1. Ca₃Co₇B₂ (P-6m2): ML-DFT-r2SCAN lateral contraction ratio ν 0.312